Within ML-r2SCAN+rVV10, the interface between Sr(111) and antifluorite-type Na2O(110) (remark: this method failed a lab check) is found to have an ideal work of separation of 0.91 J m⁻².
Ca4O13ZnZr4 (Cmce) was studied in ML-r2SCAN, where its enthalpy of formation equals -3.37 eV atom⁻¹.
Within ML-r2SCAN+rVV10, amorphous Te0.71Sb0.29 (remark: a learned potential made the glass) is found to have a density ρ of 5.89 g cm⁻³.
Within ML-r2SCAN with HSE06 band edges, V3Rh on InGaAs2(110) (remark: this method failed a lab check) is found to have an Ec − EF at the interface of -0.08 eV.
A S(Zn) center in La2S4Zn (Pnma) was studied in ML-r2SCAN with HSE06 band edges (remark: further charges may be stable), where its (+/0) thermodynamic transition level above the valence band edge equals 0.93 eV.
Within ML-HSE06+SOC, In0.5Ga0.5As0.9375Sb0.0625/Hg0.1875Zn0.5625Cd0.125Mg0.125Se, pseudomorphic on InAs(001) (remark: this method failed a lab check) is found to have an electron barrier from In0.5Ga0.5As0.9375Sb0.0625 into Hg0.1875Zn0.5625Cd0.125Mg0.125Se of 0.35 eV.
Within ML-r2SCAN+U, Rb18Ta3Mo6AuO35 (I-42m) (remark: without LO-TO splitting) is found to have a top zone-centre optical mode of 944 1/cm.
KNa3O6Rh2 (P-6m2) was studied in ML-r2SCAN, where its predicted band gap equals 0.00 eV.
the SnTeY2 (100) surface (I41/amd) was studied in ML-r2SCAN, where its vacuum work function equals 3.84 eV.
Within ML-r2SCAN+rVV10, without spin-orbit coupling, averaged at 300 K, over all directions, Cs2GeSe3 (P21/c) is found to have a ⟨mh*⟩ of 4.3 m₀.
Within ML-r2SCAN, HfO4Se (Pnma) is found to have a bulk elastic modulus of 70 GPa.
Within ML-r2SCAN and r2SCAN+rVV10, Cd3SSe2 (Cc) is found to have a static dielectric constant κ of 9.6.